1. Hf6Os7Al16 (space group Fm-3m, no. 225): ML-r²SCAN plasma frequency 2.27 eV
2. Sc3Mn2Cu3Ni2 (space group Cmcm): ML-r²SCAN plasma frequency 2.61 eV
3. Y2Co3NiGe4 (space group P-4m2): ML-r²SCAN unscreened plasma frequency ω_p from the r²SCAN functional 3.22 eV
4. PtAlMg (space group F-43m): ML-r²SCAN plasma frequency 7.65 eV
5. MnPd6Cu3 (space group P21/m, no. 11): ML-r²SCAN plasma frequency 3.93 eV
6. Y2Tc4SbPd3 (space group Pmmn): ML-r²SCAN plasma frequency 2.88 eV
7. Hf2Ti4TlGa2S12 (space group Fdd2, no. 43): ML-r2SCAN, from the Fermi surface ⟨ħω_p⟩ 1.08 eV
8. Ca3LaSi4Pd4 (space group Pmm2): ML-r²SCAN plasma frequency 3.75 eV
9. Cr12Ge3Sb (space group I4/mmm, no. 139): ML-r²SCAN plasma frequency 2.23 eV
10. La5RuIn (space group C2): ML-r²SCAN plasma frequency 1.88 eV
11. La3Ir2Zn9 (space group Immm): ML-r²SCAN plasma frequency 3.28 eV
12. Si2PtBi4 (space group P-1, no. 2): ML-r²SCAN plasma frequency 3.88 eV
13. TiPS2 (space group C2/c): ML-r²SCAN plasma frequency 2.63 eV
14. Ca2MgCu (space group Cmcm, no. 63): ML-r²SCAN plasma frequency 4.34 eV
15. Ru2MgGa (space group P-4m2, no. 115): ML-r²SCAN plasma frequency 5.56 eV
16. MgZr15Sb9Pt2 (space group P63/mcm, no. 193): ML-r²SCAN plasma frequency 2.32 eV